monoclinic ZnMg2Te3 [Cc, monoclinic], V_Te defect, in the growth environment that most promotes this defect; ML-r2SCAN+rVV10 with HSE06 band edges (remark: further charges may be stable); defect formation enthalpy with the Fermi energy at midgap 2.6 eV
LaH2 on Ge(111); ML-r²SCAN; energy per unit interface area -0.3 J/m2
Ba3SrCa2S6 [C2/m]; ML-r2SCAN and r2SCAN+rVV10; static dielectric constant ε0 12
interface of AlAs with ZnSe on a (001) InP substrate; ML-HSE06 + SOC (remark: this method failed a lab check); valence band offset (AlAs relative to ZnSe) 0.4 eV
cubic Ti3Ca2O8 [P4332, cubic]; ML-r²SCAN; average linear thermal expansivity at T = 300 K 7 ppm/°C
trigonal Nb3AuCe [P-3m1, trigonal]; ML-r²SCAN; ħω_p 3.2 eV
melt-quenched amorphous LaBH (atomic ratio La:B:H = 67:12:21, density 2.355 g/cm³); ML-r2SCAN+rVV10 (remark: a learned potential made the glass); formation energy E_f -0.1 eV/atom
Al3Sc(111) on TiO2(101) (anatase structure); ML-r2SCAN+rVV10 (remark: this method failed a lab check); work of separation 1.2 J/m2